Crystal, Space group, Case, Method, Remark, Ionization potential [eV]
(130) Ba4U2Cu2Te5S5 surface, Cmc21, -, ML-r²SCAN+rVV10, -, 4.22
(010) SnAl2S4 surface, Cccm, -, ML-DFT-r2SCAN, -, 5.87
(01-12) Zn3TeO6 surface, R3, -, ML-DFT-r2SCAN, -, 6.58
(10-10) Al2Te3 surface, R-3c, -, ML-DFT-r2SCAN, -, 5.50
(31-4) C14H12N2O6Zn surface, C2/c, -, ML-r²SCAN+rVV10, -, 6.00
PbEr2Se4, Pnma, (001) surface, ML-r²SCAN+rVV10, 4f levels left out, 5.63
(201) Ni4OF6 surface, P4/mbm, -, ML-r²SCAN+U, -, 6.76
(01-1) C13H14N2O6 surface, P1, -, ML-DFT-r2SCAN, -, 5.70
Sr4VRuIO11, R-3c, (11-20) surface, ML-DFT-r2SCAN, -, 3.28
AsSiS, P-1, (1-11) surface, ML-r²SCAN+rVV10, -, 5.60
(100) GaF3 surface, C2/m, -, ML-DFT-r2SCAN, -, 10.27
(0001) BiKTe3 surface, P-31m, -, ML-r²SCAN+D4, -, 4.81
(11-20) AgBiSnSeS2 surface, P3m1, -, ML-r²SCAN+rVV10, -, 4.90
(11-20) GeAc2Cl2 surface, P-3m1, -, ML-r²SCAN+rVV10, -, 3.59
(130) KLi3Lu2O5 surface, Cmcm, -, ML-DFT-r2SCAN, -, 3.94
(210) Mg4MnTe4S surface, I-4, -, ML-r²SCAN+rVV10, -, 5.78